Estimates, from a fitted model

# ML-estimated index of refraction
Cs2 H12 Ni1 O14 S2, 1.50
O12 Pr2 W3, 1.97
Fe1.05Ca0.0015Mn0.0085Ge0.96H6O6, 1.70
Ge1 Mg2 S4, 2.21
Cd1 Li1 O4 Sb1, 1.91
K0.6Na0.4AlSiO4, 1.53
Cu1 Ge3 O9 Sn1, 1.83
Cl13 Cs7 Cu3, 1.65
Cd6 F14 Sr1, 1.55
KPbF3, 1.58
Dy2AlCrO6 (P21/c), 2.06
F6 H8 P2 Si1, 1.43
Mn3Al2(GeO4)3, 1.88
Cu0.8Zn0.2SO3, 1.77
Na0.92In0.96Sn1.08O4, 1.94
As2 Be1 Ca2, 3.11
Cd2 Co3 Cs2 S6, 2.26
Ba1 Br2 H12 O6, 1.58
Br9 Cl6 Cr2 Na6 Sc1, 1.77
AsSO2F5, 1.45
Li5SbS3Br2, 2.10
Cs6 I4 O1, 1.78
B2 Cu1 O6 Sn1, 1.88
Ag2 F6 Pt1, 1.75
Sr0.0019Mg0.0611Al0.874C0.063N, 2.08
V3Co2BiP2O14, 2.05
BaClBr (P4/nmm), 1.80
SrScBO4, 1.81
Eu1 Ho2 Te4, 2.98
NaK6AlH10F20, 1.32
Cd1 Cr2 N4, 3.38
Ca3AlN2.55As0.45, 2.46